Sn$_2$Li$_2$Se$_3$ [No. 15], native Li interstitial, optimal growth conditions for forming the defect by ML-r2SCAN with HSE06 band edges (remark: further charges may be stable) -> formation energy (E$_F$ = E$_g$/2) 0.70 eV
AgCuAl2S4 [I-42m], N on S's site, in the growth that favours it most by ML-r2SCAN with HSE06 band edges (remark: further charges may be stable) -> formation energy (E$_F$ = E$_g$/2) 1.70 eV
Hf$_7$SrSb$_{14}$S$_{44}$ [No. 1], F atom occupying a S lattice site, optimal growth conditions for forming the defect by ML-r2SCAN+rVV10 with HSE06 band edges (remark: further charges may be stable) -> formation energy (E$_F$ = E$_g$/2) 0.53 eV
CuErSe$_2$ [No. 62], Ni atom occupying a Cu lattice site, optimal growth conditions for forming the defect by ML-r2SCAN with HSE06 band edges (remark: further charges may be stable) -> formation energy (E$_F$ = E$_g$/2) 0.62 eV
Ge19S22 [Amm2], Ge vacancy, in the growth that favours it most by ML-r2SCAN+rVV10 with HSE06 band edges (remark: further charges may be stable) -> formation energy (E$_F$ = E$_g$/2) -0.07 eV
NaZnGa3As2Se2 [P3m1], interstitial Li, in the growth that favours it most by ML-r2SCAN+rVV10 with HSE06 band edges (remark: further charges may be stable) -> formation energy (E$_F$ = E$_g$/2) 0.67 eV
ZrBa$_2$O$_4$ [No. 139], Al atom occupying a Zr lattice site, optimal growth conditions for forming the defect by ML-r2SCAN with HSE06 band edges (remark: further charges may be stable) -> formation energy (E$_F$ = E$_g$/2) 0.10 eV
AlSiAs$_4$Te$_3$ [No. 147], Cu at an interstitial site by an ML model of the study of a defect (r2SCAN+rVV10, against HSE06's band edges) (remark: further charges may be stable) -> defect formation energy (DFE) with E$_F$ at the center of the band gap, under defect-favoring growth conditions 0.80 eV